Neural-network predictions for real and hypothetical materials (not calculations):

an ML model of the study of adsorption in HSE06+D4 (starting from r²SCAN+rVV10's structures) run on CaPbTe2 [P4/mmm], (110) surface finished: HSE06-D4 adsorption energy of CO = -0.35 eV
ML-RPBE run on Ir2NbAl(101) surface [No. 139] finished: RPBE adsorption energy of H = -0.42 eV
ML-DFT (r2SCAN) run on RhNi2Al2 [P4/nmm], (001) surface finished: hydrogen adsorption energy calculated with the r²SCAN functional = -0.55 eV
an ML model of the study of adsorption in HSE06 (starting from r²SCAN's structures) run on samarium hydroxysulfate(102) surface [No. 14] finished: ΔE_ads(OH) at the HSE06 level = 2.12 eV
an ML model of the study of adsorption in HSE06 (starting from r²SCAN's structures) run on AlZr4As8 [R-3m], (0001) surface finished: HSE06 ΔE_ads(H) = -0.30 eV
ML-DFT (r2SCAN) run on BiMnTe(0001) surface [No. 156] finished: E_ads of OH (r2SCAN) = 0.53 eV
ML-BEEF-vdW, on RPBE's structures run on B2PbSiP4(100) surface [No. 82] finished: ΔE_ads of H* (DFT, BEEF-vdW) = -0.36 eV
ML-RPBE run on Mg2Ni3Si2 [Pmma], (210) surface finished: RPBE adsorption energy of H = -0.46 eV
ML-DFT (r2SCAN) run on ordered Zr8Te1.5Se0.5C7(100) surface [No. 71] finished: hydrogen adsorption energy calculated with the r²SCAN functional = -0.65 eV
an ML model of the study of adsorption in HSE06 (starting from r²SCAN's structures) run on NiAlS(100) surface [No. 198] finished: HSE06 ΔE_ads(N) = 0.48 eV
ML-RPBE run on RuPd2(0001) surface [No. 164] finished: RPBE adsorption energy of O = 1.54 eV
an ML model of the study of adsorption in HSE06 (starting from r²SCAN's structures) run on Tl2Si2O7(331) surface [No. 227] finished: HSE06 ΔE_ads(H) = -1.98 eV
ML-RPBE run on Sc3Ni6Pd2 [R3m], (01-18) surface finished: RPBE adsorption energy of N = -1.01 eV
ML-RPBE run on CsMnIrH6 [P6322], (0001) surface finished: RPBE adsorption energy of C = 4.39 eV
ML-DFT (r2SCAN) run on Ce2Ni12P7(10-10) surface [No. 174] finished: fluorine adsorption energy calculated with the r²SCAN functional = -2.17 eV
ML-DFT (r2SCAN) run on NiIr2Se2(001) surface [No. 72] finished: hydrogen adsorption energy calculated with the r²SCAN functional = -0.39 eV